According to ML-r²SCAN+rVV10, Cs3RbHf2Cl8F4 (C2/c) has a bulk-to-shear modulus ratio of 2.2.
At the ML-r²SCAN+rVV10 level, monoclinic SbO (C2, no. 5) shows a bulk-to-shear modulus ratio of 1.9.
According to ML-r²SCAN+U, K2WF5 (Pnma) has a bulk-to-shear modulus ratio of 2.1.
According to ML-r²SCAN+rVV10, trigonal Y2Mg3P4 (P3m1, no. 156) has a bulk-to-shear modulus ratio of 1.6.
According to ML-r2SCAN, monoclinic Fe9Sn2P24Pt5 (P2/m, no. 10) has a bulk-to-shear modulus ratio of 1.4.
At the ML-r²SCAN+rVV10 level, La4SnBi2Te (I-4m2) shows a bulk-to-shear modulus ratio of 1.7.
At the ML-r2SCAN level, hexagonal TbHf7Co2Ni4As4 (P6_3/mmc, no. 194) shows a bulk-to-shear modulus ratio of 2.0.
At the ML-r2SCAN level, hexagonal V5PdPt2Rh (P6_3/mmc, no. 194) shows a bulk-to-shear modulus ratio of 2.0.
At the ML-r²SCAN+rVV10 level, rhombohedral TaAs3Te8 (R-3m, no. 166) shows a bulk-to-shear modulus ratio of 1.9.
At the ML-r2SCAN level, orthorhombic TiNi9Ge3Pt3 (Pnma, no. 62) shows a bulk-to-shear modulus ratio of 2.8.
At the ML-r2SCAN level, Zr3Mn2Pt (P4/mmm) shows a bulk-to-shear modulus ratio of 2.9.
At the ML-r2SCAN level, orthorhombic Ba2RhPdSn4 (Amm2, no. 38) shows a bulk-to-shear modulus ratio of 2.4.
At the ML-r2SCAN level, Rb2MgHF3 (Immm) shows a bulk-to-shear modulus ratio of 1.8.
According to ML-r²SCAN+rVV10, tetragonal ordered Ta1.2Nb1.8Br7 (P-4, no. 81) has a bulk-to-shear modulus ratio of 1.6.
At the ML-r2SCAN level, Sc4PtIn (F-43m) shows a bulk-to-shear modulus ratio of 2.4.
At the ML-r2SCAN level, rhombohedral Sm3Ga2BO9 (R-3, no. 148) shows a bulk-to-shear modulus ratio of 2.4.
According to ML-r2SCAN, rhombohedral Sr6La6BiB2Sb (R3m, no. 160) has a bulk-to-shear modulus ratio of 1.8.
According to ML-r2SCAN, orthorhombic Hf6Ta6ZnN10 (Immm, no. 71) has a bulk-to-shear modulus ratio of 2.0.
At the ML-r2SCAN level, monoclinic ZnSc6S5 (C2/m, no. 12) shows a bulk-to-shear modulus ratio of 1.5.
At the ML-r2SCAN level, hexagonal Zr3FeBi3Ir3Rh3 (P-62m, no. 189) shows a bulk-to-shear modulus ratio of 3.1.
According to ML-r2SCAN, hexagonal Zr6RuZn2 (P-62m, no. 189) has a bulk-to-shear modulus ratio of 2.9.
At the ML-r2SCAN level, CeV2C3 (Immm) shows a bulk-to-shear modulus ratio of 1.6.
At the ML-r2SCAN level, cubic Mn3SnZn (Pm-3m, no. 221) shows a bulk-to-shear modulus ratio of 1.6.
According to ML-r2SCAN, monoclinic ThRhF7 (P2_1/c, no. 14) has a bulk-to-shear modulus ratio of 1.7.